ML estimates for known or invented materials (not first-principles results)

When a-Ti₀.₅Al₀.₅O₁.₇₅ is calculated with ML-HSE06 (remark: a learned potential made the glass), the estimated electronic gap counting tail states is 4.1 eV.

We ran ML-HSE06 on amorphous Sc67Sb33 oxynitride with 12% N (remark: a learned potential made the glass) and found that its estimated electronic gap counting tail states is 3.6 eV.

When a-Al₀.₅₈Ga₀.₄₂O₁.₅ is calculated with ML-r2SCAN (remark: a learned potential made the glass), the estimated electronic gap counting tail states is 3.6 eV.

We ran ML-r2SCAN on a-Si₀.₄₇Al₀.₄₂Ti₀.₁₁O₁.₇₉ (remark: a learned potential made the glass) and found that its estimated electronic gap counting tail states is 3.1 eV.